Learned estimates of DFT results:

- AlHf3N5 (P21/m), P dopant on a N site (P_{N}): ML-r2SCAN with HSE06 band edges (remark: further charges may be stable) (1+/0) donor level above the valence band 0.75 eV
- Cu2HfTe2Se (C2/m), I dopant on a Te site (I_{Te}): ML-HSE (remark: further charges may be stable) (1+/0) donor level above the valence band 0.78 eV
- Ca4Ta2O9 (P21/c), missing O atom (v_{O}): ML-DD-RSH-CAM (remark: further charges may be stable) (1+/0) donor level above the valence band 5.53 eV
- Ca4Nb2O9 (P21/c), H in an interstitial position (H_{i}): ML-DD-RSH-CAM (remark: further charges may be stable) (1+/0) donor level above the valence band 5.20 eV
- calcium titanate (Pnma), missing O atom (v_{O}): ML-r2SCAN with HSE06 band edges (remark: further charges may be stable) (1+/0) donor level above the valence band 3.96 eV
- La6MoO12 (R-3), Zr on La's site: ML-r2SCAN with HSE06 band edges (remark: further charges may be stable) (1+/0) donor level above the valence band 2.70 eV
- HfThO4 (P21), missing Th atom (v_{Th}): ML-r2SCAN with HSE06 band edges (remark: further charges may be stable) (1+/0) donor level above the valence band 1.09 eV
- Hf3GeO8 (I-42m), Nb on Hf's site: ML-HSE (remark: further charges may be stable) (1+/0) donor level above the valence band 3.67 eV